Estimated by a model fitted to DFT

A C_i interstitial beside In substituting for Hf in monoclinic HfO2 was studied in surrogate HSE06, where its complex binding energy, In_Hf(-1) + C_i(-3) → In_Hf–C_i(-4) equals -0.39 eV.